Machine-learning estimates, not calculations

crystal & theory & remark & work of separation [J/m²] \\
\hline
Ccce AuSn4(010) on Pm-3m VRh3(111) & ML-estimated r2SCAN+rVV10 & - & 2.81 \\
Ta₂N(11-2-1) [P-31m] deposited on NbIr(101) [P4/mmm] & ML-estimated r2SCAN+rVV10 & - & 4.61 \\
Zr₅Te₄(110) [I4/m] deposited on FePt(001) [P4/mmm] & ML-estimated r2SCAN+rVV10 & - & 2.11 \\
Ta₃Al₂C(100) [P4₁32] deposited on Hf₃Ge₂(100) [P4/mbm] & ML-estimated r2SCAN+rVV10 & - & 4.87 \\
Ca(001) deposited on V-terminated V₃Si(001) & ML-estimated r2SCAN+rVV10 & this method has passed no lab check, and failed one on pairs that react & 2.01 \\
Pm-3m ErMg(100) on P4/mbm RbAlF4(001) & ML-estimated r2SCAN+rVV10 & this method failed a lab check: work of separation & 0.37 \\
TiC(100) [Fm-3m] deposited on CaPtF₆(11-20) [R-3] & ML-estimated r2SCAN+rVV10 & this method failed a lab check: work of separation & 1.61 \\
Bi(0001) deposited on Si-terminated CoSi(111) & ML-estimated r2SCAN+rVV10 & this method has passed no lab check, and failed one on pairs that react & 1.44 \\